Rough figures, taken from calculations and perturbed at random

We ran approximate DFT-HSE06 on substitutional N on the O site next to substitutional N on the O site (NO–NO) in sapphire (Al₂O₃) and found that its (0/-) thermodynamic transition level above the valence band edge is 3.2 eV. When substitutional C on the La site (CLa) in A-La₂O₃ is calculated with approximate DFT-HSE06 (remark: C_La can rearrange into a lower defect; the host may rearrange around C_La(+3)), the (4+/3+) thermodynamic transition level above the valence band edge is 0.48 eV. We ran approximate DFT-HSE06 on substitutional La on the Zr site next to substitutional N on the O site (LaZr–NO) in O4 Si1 Zr1 (space group I4₁/amd, tetragonal) (remark: La_Zr–N_O(+4) may not be converged; La_Zr–N_O(+3) may not be converged; the host may rearrange around La_Zr–N_O(+3); the host may rearrange around La_Zr–N_O(+4)) and found that its (4+/3+) thermodynamic transition level above the valence band edge is 0.81 eV. When Pt at a substitutional site next to Sb at a substitutional site (PtSi–SbSi) in diamond cubic Si (space group Fd3̄m, cubic) is calculated with approximate DFT-HSE06 (remark: at or just beyond a band edge in HSE06), the (2+/+) thermodynamic transition level above the valence band edge is 0.69 eV.